Estimated by a model fitted to DFT

With ML-predicted HSE06, we obtain for a K interstitial beside a Ca_Si substitution in alpha-quartz SiO2 (remark: shallow levels aren't counted) a 0/-1 thermodynamic level (from VBM) of 2.28 eV.
With ML-predicted HSE06, we obtain for a vacancy of O next to interstitial C in HfSiO4 (space group I41/amd) a binding energy (positive if they attract) (Fermi level at the valence band's top) of -1.75 eV.
With estimated HSE06, we obtain for a complex of one N atom in place of a host O atom and one K atom in an interstitial position at nearest-neighbour separation in β-Ga2O3 (remark: shallow levels aren't counted) a +1/0 level, VBM-referenced of 1.93 eV.
With ML-predicted r2SCAN, we obtain for Re(N) diffusing via V(N) in TaN (space group P-6m2) (WC-type) an activation energy for migration of 4.86 eV.
With ML-HSE06, we obtain for the S-on-C substitution adjacent to a single K interstitial in 4H-SiC a binding energy (positive if they attract) (Fermi level at mid-gap) of -0.93 eV.
Calculations on the 1NN complex of one As atom in place of a host O atom with interstitial Mn in bixbyite In2O3 with ML-estimated HSE06 (remark: shallow levels aren't counted) yield a +1/0 thermodynamic level (from VBM) of 2.35 eV.
Calculations on Hf on the Ga sublattice paired with Li on the Ga sublattice at nearest-neighbour distance in wurtzite GaN with ML-predicted HSE06 yield an energy lowering upon pairing, Hf_Ga(+1) + Li_Ga(-1) → Hf_Ga–Li_Ga(0) of 0.75 eV.
Calculations on vacancy-assisted F on O sites (with V_O) in the +3 charge state in rutile TiO2 with surrogate r2SCAN yield a migration barrier of 0.96 eV.
Calculations on iron at an aluminum site next to an Y_Al substitution in α-Al2O3 with surrogate HSE06 yield a binding energy (attraction positive) for Fe_Al(+1) + Y_Al(0) → Fe_Al–Y_Al(+1) of 0.34 eV.
Calculations on a nearest-neighbor pair of interstitial K and Zn replacing a Si atom in β-Si3N4 with ML-HSE06 (remark: shallow levels aren't counted) yield a transition level above valence band (+1/0) of 0.21 eV.
With surrogate HSE06, we obtain for the Te_As-Mn_i pair in zinc-blende GaAs (space group F-43m) (remark: shallow levels aren't counted) a transition level above valence band (+2/+1) of 0.55 eV.
With ML-estimated HSE06, we obtain for the 1NN complex of one Ba atom in place of a host Al atom with an interstitial Ni atom in zinc-blende AlAs (remark: shallow levels aren't counted) a transition level above valence band (+1/0) of 0.69 eV.
With ML-estimated HSE06, we obtain for a single Ti atom replacing Ca in the first coordination shell of the Hf-on-Ca substitution in CaF2 (space group Fm-3m) a binding energy (positive if they attract) (Hf_Ca(0) + Ti_Ca(0) → Hf_Ca–Ti_Ca(0)) of 0.58 eV.
Calculations on the first-neighbour pair formed by an interstitial Co atom and Cu at an interstitial site in 2H-MoS2 (space group P63/mmc) with ML-predicted HSE06 yield a binding energy (positive if they attract) (Co_i(+1) + Cu_i(+1) → Co_i–Cu_i(+2)) of -0.23 eV.
Calculations on the Al_Ge-Mg_Ge pair in rutile GeO2 (space group P42/mnm) with surrogate HSE06 (remark: shallow levels aren't counted) yield a position of the -2/-3 level above the VBM of 1.84 eV.
Calculations on a Fe atom at an interstitial site next to a H atom at an interstitial site in sinoite (Si2N2O) with estimated HSE06 yield a binding energy (positive if they attract) (Fe_i(0) + H_i(-1) → Fe_i–H_i(-1)) of 0.69 eV.
With ML-HSE06 hybrid DFT, we obtain for Ti on Zn's site next to interstitial vanadium (V, which isn't a vacancy) in wurtzite ZnO (space group P63mc) a binding energy Eb (Ti_Zn^2+ + vanadium_i^3+ → (Ti_Zn–vanadium_i)^5+, energy released on pairing) of -2.27 eV.
Calculations on S_int(0) in Y3Al5O12 (space group Ia-3d) (garnet) with ML-estimated r2SCAN yield an activation energy for migration of 0.85 eV.
Calculations on Ge in interstitial configuration with charge +2 in bulk 2H-WS2 with surrogate HSE06 yield an energy barrier for diffusion (excluding formation) of 1.35 eV.
Calculations on the nearest-neighbour pair of substitutional F on the O site and an empty Cu lattice site in Cu2O (space group Pn-3m) with estimated HSE06 yield a binding energy of the complex formed via F_O(0) + v_Cu(-1) → F_O–v_Cu(-1) of 0.65 eV.
With estimated HSE06, we obtain for arsenic on the tungsten site paired with an iodine atom occupying a selenium site in 2H-WSe2 (space group P63/mmc) an energy lowering upon pairing, As_W(-1) + I_Se(+1) → As_W–I_Se(0) of 0.62 eV.
Calculations on B on Sn's site next to Te on O's site in rutile SnO2 with ML-estimated HSE06 (remark: shallow levels aren't counted) yield a distance of the +3/+1 level below the conduction band of 1.46 eV.
With ML-HSE06, we obtain for S on N's site next to Ti on B's site in h-BN a Fermi-level-dependent binding energy at the valence band's top of -0.95 eV.
Calculations on the -1 state of Sc_Ga bound to a nearest-neighbour Ga vacancy in zinc-blende GaSb with ML-r2SCAN yield a kinetic barrier to long-range diffusion of 1.69 eV.
Calculations on the O_Si-Zn_Si complex in silicon with surrogate HSE06 yield a binding energy for O_Si(0) + Zn_Si(-1) → O_Si–Zn_Si(-1) of 2.27 eV.
With surrogate r2SCAN, we obtain for the Br_N-V_N pair carrying total charge +1 in AlN (space group P63mc) (wurtzite) a migration enthalpy of 4.88 eV.
With ML-predicted HSE06, we obtain for B on Ge's site next to Be on Ge's site in germanium a reaction energy gain for B_Ge(-1) + Be_Ge(-2) → B_Ge–Be_Ge(-3) of -0.87 eV.
With surrogate HSE06, we obtain for the Na_Zn-Ti_Ga complex in InGaZnO4 (space group P2/m) (an ordered alloy) an energy released by the reaction Na_Zn(0) + Ti_Ga(+1) → Na_Zn–Ti_Ga(+1) of 0.17 eV.
Calculations on the Si_Zn-Sn_Zn pair in zinc-blende ZnS with ML-HSE06 yield a binding energy at E_F = the conduction band's bottom of 0.64 eV.
With surrogate HSE06, we obtain for a B_C substitution next to interstitial fluorine in C (space group Fd-3m) (remark: shallow levels aren't counted) a ε(-1/-2) referenced to the valence band edge of 1.68 eV.
Calculations on interstitial F next to interstitial vanadium (V, which isn't a vacancy) in HfO2 (space group Pca21) with ML-predicted HSE (remark: shallow levels aren't counted) yield a charge-state transition level (0/1-) under the CBM of 1.7 eV.
With surrogate HSE06, we obtain for a complex of Ga at a Hf site and Ge in place of one Zr atom in HfZrO4 (space group Pc) (an ordered alloy) a binding energy for Ga_Hf(-3) + Ge_Zr(-2) → Ga_Hf–Ge_Zr(-5) of -0.44 eV.